Estimated by a model fitted to DFT

formula & functional & remark & work of separation [J/m2] \\
\hline
Pm-3m NdZn(111) on I41/amd WB(001) & ML-estimated r2SCAN+rVV10 & - & 3.08 \\
Cmcm HfSi2(010) on Fm-3m Rb2TeCl6(111) & ML-estimated r2SCAN+rVV10 & this method failed a lab check: work of separation & 1.71 \\
Im-3m Mo(100) on I-4 Cu2ZnSnSe4(100) & ML-estimated r2SCAN+rVV10 & this method failed a lab check: work of separation & 3.17 \\
Tc(0001)/CaMg2As2(0001) stack & ML-estimated r2SCAN+rVV10 & this method failed a lab check: work of separation & 1.81 \\
YPt2(100)/ZrSi2(001) stack & ML-estimated r2SCAN+rVV10 & - & 3.05 \\
Mo2GaC(10-12)/TaB2(10-11) stack & ML-estimated r2SCAN+rVV10 & - & 2.71 \\
Cmcm Nb2B3(010) on P63/mmc Re(0001) & ML-estimated r2SCAN+rVV10 & - & 4.8 \\
hexagonal NbN(10-11)/PbTi3O7(001) stack & ML-estimated r2SCAN+rVV10 & this method failed a lab check: work of separation & 2.84 \\
LaNi2(110)/RuO2(110) stack & ML-estimated r2SCAN+rVV10 & - & 3.7 \\
Ta2GaC(0001)/MoSi2(101) stack & ML-estimated r2SCAN+rVV10 & - & 4.67 \\
ZrC(100)/IrF3(10-14) stack & ML-estimated r2SCAN+rVV10 & this method failed a lab check: work of separation & 2.72 \\
VH2(111)/SnSe(100) (Pnma) stack & ML-estimated r2SCAN+rVV10 & this method failed a lab check: work of separation & 0.53 \\
Sc5Si3(10-10)/HoRh(110) stack & ML-estimated r2SCAN+rVV10 & - & 2.97 \\
Li(110) on corundum-type Ga2O3(0001) & ML-estimated r2SCAN+rVV10 & this method failed a lab check: a work of adhesion's change between two substrates & 2.57 \\
CoB(001)/LiC(101) stack & ML-estimated r2SCAN+rVV10 & this method failed a lab check: work of separation & 1.28 \\
I4/mmm KrF2(112) on I4/mmm Ba3In2O6(001) & ML-estimated r2SCAN+rVV10 & - & 0.54 \\
Sr2Ru3O10(10-1)/KMgH3(110) stack & ML-estimated r2SCAN+rVV10 & this method failed a lab check: work of separation & 2.09 \\
Fm-3m Ag(111) on R-3m B6As(0001) & ML-estimated r2SCAN+rVV10 & this method failed a lab check: work of separation & 2.22 \\
R-3m Sb(0001) on I4/m Ti5Te4(110) & ML-estimated r2SCAN+rVV10 & - & 0.46 \\
CaTi2O4(001)/Nb3Pt(110) stack & ML-estimated r2SCAN+rVV10 & - & 2.78 \\
RbLuS2(10-14)/Rb2Se(110) stack & ML-estimated r2SCAN+rVV10 & - & 0.36 \\
Ba5Nb4O15(0001)/AlF3(10-14) stack & ML-estimated r2SCAN+rVV10 & - & 0.58 \\
Co2Al9(101)/Mo3Ge(111) stack & ML-estimated r2SCAN+rVV10 & - & 4.1 \\
Fm-3m ErSb(100) on Pnma GaO2H(100) & ML-estimated r2SCAN+rVV10 & this method failed a lab check: work of separation & 0.83 \\